Estimated by a model fitted to DFT

Compound; Functional; Remark; Result
gold(001)/divanadium carbide (110); ML-predicted r²SCAN+rVV10; this method has passed no lab check, and failed one on pairs that react; work of interfacial separation per unit area 3.45 J/m2
rhombohedral diyttrium carbide (0001)/orthorhombic iridium monosilicide (010) interface; ML-predicted r²SCAN+rVV10; -; interface separation energy 3.29 J/m2
cubic magnesium selenide (100)/rhombohedral Ba2NF(10-14) interface; ML-predicted r²SCAN+rVV10; -; interface separation energy 1.03 J/m2
tetragonal yttrium tetraboride (100)/hexagonal magnesium(0001) interface; ML-predicted r²SCAN+rVV10; -; interface separation energy 1.78 J/m2
P63/mmc Ru(0001) on R-3c TeO3(01-12); ML-predicted r²SCAN+rVV10; this method failed a lab check: work of separation; interface separation energy 3.77 J/m2
oP10-CrB4(001)/trigonal strontium metaantimonate (10-11) interface; ML-predicted r²SCAN+rVV10; this method failed a lab check: work of separation; interface separation energy 2.16 J/m2
face-centered cubic aluminum(110)/rhombohedral RbHoS2(0001) interface; ML-predicted r²SCAN+rVV10; this method failed a lab check: work of separation; interface separation energy 0.23 J/m2
body-centered cubic tantalum(110)/orthorhombic Ti9Se2(100) interface; ML-predicted r²SCAN+rVV10; -; interface separation energy 4.17 J/m2